At the ML-r²SCAN level, O7Ru2Yb2 pyrochlore shows a volume dependence of the magnetic moment, ∂ln m/∂ln V of 0.2.
According to ML-r²SCAN, Co4FeGd in Pbam has a volume dependence of the magnetic moment, ∂ln m/∂ln V of 0.5.
At the ML-r²SCAN level, CLaMn2Si in Cmcm shows a volume dependence of the magnetic moment, ∂ln m/∂ln V of 1.4.
At the ML-r²SCAN+U level, Ca4CuNi3O24Si8 in P2 shows a volume dependence of the magnetic moment, ∂ln m/∂ln V of 0.0.
According to ML-r²SCAN, Fe13Bi2 in C2/m has a volume dependence of the magnetic moment, ∂ln m/∂ln V of 0.5.
According to ML-r²SCAN+U, F8SnV in Pmna has a volume dependence of the magnetic moment, ∂ln m/∂ln V of 0.0.
According to ML-r²SCAN, IrLu3Ta2 in R-3m has a volume dependence of the magnetic moment, ∂ln m/∂ln V of 3.3.
According to ML-r²SCAN, LaCu2Ga in R-3m has a volume dependence of the magnetic moment, ∂ln m/∂ln V of 0.9.
At the ML-r²SCAN level, Mg7Mn5Sc in Amm2 shows a volume dependence of the magnetic moment, ∂ln m/∂ln V of 0.5.
At the ML-r²SCAN+U level, Fe2O5W in C2/c shows a volume dependence of the magnetic moment, ∂ln m/∂ln V of 0.1.
According to ML-r²SCAN, Mg4Re4Sr3 in Immm has a volume dependence of the magnetic moment, ∂ln m/∂ln V of 2.2.
According to ML-r²SCAN, Fe3LaO7Sr2 in Pmmm has a volume dependence of the magnetic moment, ∂ln m/∂ln V of 0.2.
According to ML-r²SCAN, Co19Gd6Hf6In16Zr6 in Pmmm has a volume dependence of the magnetic moment, ∂ln m/∂ln V of 0.3.
At the ML-r²SCAN+U level, KDyCu6O8 in Pm-3 (remark: 4f moments left out) shows a volume dependence of the magnetic moment, ∂ln m/∂ln V of 0.2.
At the ML-r²SCAN level, B3Fe8Sb2 in Pmmn shows a volume dependence of the magnetic moment, ∂ln m/∂ln V of 0.9.
According to ML-r²SCAN+U, CrFe2Mg2O8 in P-1 has a volume dependence of the magnetic moment, ∂ln m/∂ln V of 0.1.
According to ML-r²SCAN, CoMoNbPt in I-4m2 has a volume dependence of the magnetic moment, ∂ln m/∂ln V of 3.2.
According to ML-r²SCAN+U, Ga2Ni4O25S6 in P-3 has a volume dependence of the magnetic moment, ∂ln m/∂ln V of 0.0.
At the ML-r²SCAN level, BiCuSn in F-43m shows a volume dependence of the magnetic moment, ∂ln m/∂ln V of 2.4.
At the ML-r²SCAN level, Fe2Ge12MnTa in Cmmm shows a volume dependence of the magnetic moment, ∂ln m/∂ln V of 2.3.
According to ML-r²SCAN, Cr3Li in Pm-3n has a volume dependence of the magnetic moment, ∂ln m/∂ln V of 1.0.
At the ML-r²SCAN+U level, As6MnO24Ti4 in R-3 shows a volume dependence of the magnetic moment, ∂ln m/∂ln V of 0.0.
At the ML-r²SCAN level, CuNa2O8W2 in P1 shows a volume dependence of the magnetic moment, ∂ln m/∂ln V of 0.1.
According to ML-r²SCAN+U, CsSc12Fe3Cu10O28 in I4cm has a volume dependence of the magnetic moment, ∂ln m/∂ln V of 0.1.